- amorphous As58Ge34B8 oxide: ML-r2SCAN+rVV10 (remark: a learned potential made the glass) tensile modulus 45.0 GPa
- amorphous (HfO2)0.944(TiO2)0.041(P2O5)0.015: ML-r2SCAN+rVV10 (remark: a learned potential made the glass) tensile modulus 145 GPa
- amorphous Mg65As9S13Te13: ML-r2SCAN+rVV10 (remark: a learned potential made the glass) tensile modulus 48.9 GPa
- amorphous (ZrO2)0.505(GeO2)0.396(Al2O3)0.099: ML-r2SCAN+rVV10 (remark: a learned potential made the glass) tensile modulus 111 GPa
- amorphous Hf67Si17B16 oxide: ML-r2SCAN+rVV10 (remark: a learned potential made the glass) tensile modulus 116 GPa
- amorphous (In2O3)0.418(ZnO)0.326(SnO2)0.255: ML-r2SCAN+rVV10 (remark: a learned potential made the glass) tensile modulus 110 GPa
- amorphous (In2O3)0.613(MgO)0.387: ML-r2SCAN+rVV10 (remark: a learned potential made the glass) tensile modulus 113 GPa
- amorphous Ta90Bi10 oxide: ML-r2SCAN+rVV10 (remark: a learned potential made the glass) tensile modulus 87 GPa
- amorphous Si67B33 oxide: ML-r2SCAN+rVV10 (remark: a learned potential made the glass) tensile modulus 46.9 GPa
- amorphous Ti39Zr22Al22Sc17 oxide: ML-r2SCAN+rVV10 (remark: a learned potential made the glass) tensile modulus 135 GPa
- amorphous Fe55Co9P36: ML-r²SCAN (remark: a learned potential made the glass; the modulus is about 15% above a fully relaxed glass's) tensile modulus 158 GPa
- amorphous Ga11Ag7Te28Se54: ML-r2SCAN+rVV10 (remark: a learned potential made the glass) tensile modulus 22.9 GPa
- amorphous (Al2O3)0.63(P2O5)0.24(La2O3)0.13: ML-r2SCAN+rVV10 (remark: a learned potential made the glass) tensile modulus 97 GPa
- amorphous Ni50Nb26Ta9Fe15: ML-r²SCAN (remark: a learned potential made the glass; the modulus is about 15% above a fully relaxed glass's) tensile modulus 135 GPa
- amorphous Co57W7B36: ML-r²SCAN (remark: a learned potential made the glass; the modulus is about 15% above a fully relaxed glass's) tensile modulus 226 GPa
- amorphous Sn72Si17In11 oxide: ML-r2SCAN+rVV10 (remark: a learned potential made the glass) tensile modulus 111 GPa
- amorphous Zn0.98Ca0.02O0.326N0.45: ML-r2SCAN+rVV10 (remark: a learned potential made the glass) tensile modulus 88 GPa
- amorphous (HfO2)0.48(SiO2)0.41(SrO)0.11: ML-r2SCAN+rVV10 (remark: a learned potential made the glass) tensile modulus 94 GPa
- amorphous Ta0.7Si0.19Al0.11O0.918N0.918: ML-r2SCAN+rVV10 (remark: a learned potential made the glass) tensile modulus 142 GPa
- amorphous Hf81Bi19 oxynitride with 47% N: ML-r2SCAN+rVV10 (remark: a learned potential made the glass) tensile modulus 137 GPa
- amorphous (SiO2)0.824(Al2O3)0.124(La2O3)0.053: ML-r2SCAN+rVV10 (remark: a learned potential made the glass) tensile modulus 72 GPa
- non-crystalline Hf–Ca–Ba–O–N (28.8 at.% Hf, 6.2 at.% Ca, 6.2 at.% Ba, 36.5 at.% O and 22.4 at.% N): ML-r2SCAN+rVV10 (remark: a learned potential made the glass) tensile modulus 108 GPa
- amorphous (SiO2)0.58(Y2O3)0.183(TiO2)0.237: ML-r2SCAN+rVV10 (remark: a learned potential made the glass) tensile modulus 90 GPa
- amorphous Co67B15Hf18: ML-r²SCAN (remark: a learned potential made the glass; the modulus is about 15% above a fully relaxed glass's) tensile modulus 160 GPa